Q: What does ML-r2SCAN+rVV10 with HSE06 band edges give for interstitial Li in OC2S2 in C2/m (remark: further charges may be stable)?
A: The (0/+) defect level above the top of the valence band is 2.20 eV.

Task: estimate the ML-HSE result for a bromine-for-sulfur substitution in Pr2Sc4Si4S17 in I-42d (remark: further charges may be stable; 4f levels left out).
Answer: (0/+) defect level above the top of the valence band 2.79 eV

Task: estimate the ML-HSE result for Si on Zn's site in CaZn3O4 in Cm (remark: further charges may be stable).
Answer: (0/+) defect level above the top of the valence band 3.04 eV

Q: What does ML-r2SCAN with HSE06 band edges give for F vacancy in TlAsF6 in R-3 (remark: further charges may be stable)?
A: The (0/+) defect level above the top of the valence band is 2.89 eV.

Q: What does ML-r2SCAN with HSE06 band edges give for a tellurium vacancy in KMg2PTe in C2/m (remark: further charges may be stable)?
A: The (0/+) defect level above the top of the valence band is 1.55 eV.

Task: estimate the ML-r2SCAN+rVV10 with HSE06 band edges result for a native selenium interstitial in Ba3Ac6Zn6Te17Se in P1 (remark: further charges may be stable).
Answer: (0/+) defect level above the top of the valence band 0.21 eV

Q: What does ML-HSE give for an aluminum-for-magnesium substitution in MgGa2Se2S2 in R-3m (remark: further charges may be stable)?
A: The (0/+) defect level above the top of the valence band is 2.44 eV.

Q: What does ML-HSE give for a fluorine-for-selenium substitution in Zn2P2Se6 in R-3 (remark: further charges may be stable)?
A: The (0/+) defect level above the top of the valence band is 0.93 eV.

Task: estimate the ML-r2SCAN+rVV10 with HSE06 band edges result for a fluorine-for-sulfur substitution in InSiS3 in C2/m (remark: further charges may be stable).
Answer: (0/+) defect level above the top of the valence band 1.75 eV

Q: What does ML-DD-RSH-CAM give for N vacancy in PtN2Se2 in C2/m (remark: further charges may be stable)?
A: The (0/+) defect level above the top of the valence band is 0.35 eV.

Task: estimate the ML-r2SCAN+rVV10 with HSE06 band edges result for the hydrogen interstitial in ordered InAs0.75P0.25 in P-43m (remark: further charges may be stable).
Answer: (0/+) defect level above the top of the valence band 0.65 eV

Task: estimate the ML-r2SCAN+rVV10 with HSE06 band edges result for a tungsten-for-antimony substitution in ordered Ca3SbAs0.5P0.5 in P2_1/c (remark: further charges may be stable).
Answer: (0/+) defect level above the top of the valence band 0.62 eV

Task: estimate the ML-r2SCAN+rVV10 with HSE06 band edges result for an oxygen-for-fluorine substitution in AgC6F5 in Cmcm (remark: further charges may be stable).
Answer: (0/+) defect level above the top of the valence band 0.01 eV

Task: estimate the ML-r2SCAN with HSE06 band edges result for a sulfur vacancy in Al(SH)Se in Cm (remark: further charges may be stable).
Answer: (0/+) defect level above the top of the valence band 0.84 eV

Task: estimate the ML-r2SCAN+rVV10 with HSE06 band edges result for a sulfur antisite on the cadmium site in Cd3Ga2S6 in R3 (remark: further charges may be stable).
Answer: (0/+) defect level above the top of the valence band 0.69 eV

Task: estimate the ML-r2SCAN with HSE06 band edges result for a phosphorus vacancy in CaP8 in P-1 (remark: further charges may be stable).
Answer: (0/+) defect level above the top of the valence band 0.48 eV

Task: estimate the ML-DD-RSH-CAM result for O vacancy in LaNbO4 in Pnc2 (remark: further charges may be stable).
Answer: (0/+) defect level above the top of the valence band 4.88 eV

Task: estimate the ML-HSE result for a manganese-for-niobium substitution in NbON in P2_1/c (remark: further charges may be stable).
Answer: (0/+) defect level above the top of the valence band 0.20 eV

Q: What does ML-HSE give for a molybdenum-for-antimony substitution in MgBeGe2Sb4 in I-4 (remark: further charges may be stable)?
A: The (0/+) defect level above the top of the valence band is 0.02 eV.

Task: estimate the ML-r2SCAN with HSE06 band edges result for an arsenic-for-germanium substitution in GeO2 in P3_121 (remark: further charges may be stable).
Answer: (0/+) defect level above the top of the valence band 4.22 eV

Q: What does ML-r2SCAN with HSE06 band edges give for interstitial Si in Sr2SiO4 in Pnma (remark: further charges may be stable)?
A: The (0/+) defect level above the top of the valence band is 4.47 eV.

Q: What does ML-r2SCAN with HSE06 band edges give for an oxygen-for-selenium substitution in Zn4BeSe5 in I-4m2 (remark: further charges may be stable)?
A: The (0/+) defect level above the top of the valence band is 0.01 eV.

Q: What does ML-r2SCAN with HSE06 band edges give for interstitial C in Sn2(CN2)3 in R-3c (remark: further charges may be stable)?
A: The (0/+) defect level above the top of the valence band is 1.54 eV.

Q: What does ML-r2SCAN with HSE06 band edges give for a chromium-for-gallium substitution in Ga2SiS in I-42d (remark: further charges may be stable)?
A: The (0/+) defect level above the top of the valence band is 0.41 eV.

Q: What does ML-r2SCAN with HSE06 band edges give for a sulfur-for-fluorine substitution in RbAsF6 in R-3m (remark: further charges may be stable)?
A: The (0/+) defect level above the top of the valence band is 3.23 eV.

Task: estimate the ML-DD-RSH-CAM result for an arsenic vacancy in BAs in P6_3mc (remark: further charges may be stable).
Answer: (0/+) defect level above the top of the valence band 0.33 eV

Q: What does ML-HSE give for F on S's site in CdBeS2 in Pna21 (remark: further charges may be stable)?
A: The (0/+) defect level above the top of the valence band is 2.75 eV.

Q: What does ML-r2SCAN with HSE06 band edges give for a tantalum-for-tin substitution in ordered CdSn0.5Si0.5Sb2 in I-4 (remark: further charges may be stable)?
A: The (0/+) defect level above the top of the valence band is 0.22 eV.

Q: What does ML-HSE give for a phosphorus-for-chromium substitution in CrO3 in Ama2 (remark: further charges may be stable)?
A: The (0/+) defect level above the top of the valence band is 1.35 eV.

Q: What does ML-DD-RSH-CAM give for a vanadium-for-titanium substitution in K2TiO3 in Cmcm (remark: further charges may be stable)?
A: The (0/+) defect level above the top of the valence band is 3.27 eV.

Q: What does ML-r2SCAN with HSE06 band edges give for a native oxygen interstitial in Ge3O3N2 in Cm (remark: further charges may be stable)?
A: The (0/+) defect level above the top of the valence band is 1.24 eV.

Q: What does ML-r2SCAN with HSE06 band edges give for a tellurium antisite on the strontium site in Sr6N2Te3 in I4/mmm (remark: further charges may be stable)?
A: The (0/+) defect level above the top of the valence band is 0.58 eV.